Formula, Symmetry, Method, Result
Fm-3m Ag(110) on C2/m CuNbO3(110), -, ML-r2SCAN+rVV10, interface dipole -0.69 eV
Sn4Se3I2, C2/m, ML-r2SCAN+rVV10, CB1–CB2 separation 0.42 eV
La5RuGe2, Pbam, ML-DFT-r2SCAN, electronic DOS g(EF) 0.76 per eV per atom
Ni4Ge3Ga, Pm, ML-DFT-r2SCAN, elastic stiffness constant C66 97.8 GPa
Al3 Ga1 O9 Sc2, "P2/m, No. 10", ML-r2SCAN and r2SCAN+rVV10, Δn 0.049
Au1 Pd1 Te1 Zr1, "P6_3/mmc, No. 194", ML-DFT-r2SCAN, Im ε_inter at ħω = 3 eV 14.1
MoGaNbO5, P-1, ML-DFT-r2SCAN, predicted band gap with SOC 0.46 eV
Ca2 Ga4 Ge5 O18, "Cccm, No. 66", ML-DFT-r2SCAN, cohesive energy 5.12 eV atom⁻¹
α-SmB3O6, -, ML-DFT-r2SCAN, phonon free energy Fph(50 K) 113.5 meV atom⁻¹
Au8 Ge1, "I4/mmm, No. 139", ML-DFT-r2SCAN, spin-orbit-corrected formation energy per atom 0.08 eV atom⁻¹
Se7 Tb5, "P-4m2, No. 115", ML-r2SCAN+rVV10, elastic stiffness constant C44 29.8 GPa
LaYLu2S4, P2/m, ML-DFT-r2SCAN, imaginary part of the dielectric constant at a wavelength of 633 nm 2.5
Rb2LiAgSe2, R3, ML-r2SCAN shifted to the HSE06 gap, photon energy hν at the 1 per micron onset of direct absorption 2.41 eV
As1 F6 Ge1, "P-1, No. 2", ML-DFT-r2SCAN, phonon free energy Fph(100 K) 48.4 meV atom⁻¹
Ir1 Ni1 Sr2 Zn6, "R-3m, No. 166", ML-DFT-r2SCAN, spectral reflectance R(λ) at 450 nm 42.9 %
Al30 Fe30 Li2 Tm3, "Immm, No. 71", ML-DFT-r2SCAN, product of resistivity and mean free path 32.1 ×10⁻¹⁶ Ω m²